Estimated by a model fitted to DFT

At the ML-predicted r²SCAN+rVV10 level, the cubic VN(100)/tetragonal MnIr(112) interface shows a work of interfacial separation of 2.8 J m-2.
At the ML-predicted r²SCAN+rVV10 level, the cubic Al(100)/monoclinic CoGe(001) interface shows a work of interfacial separation of 3.6 J m-2.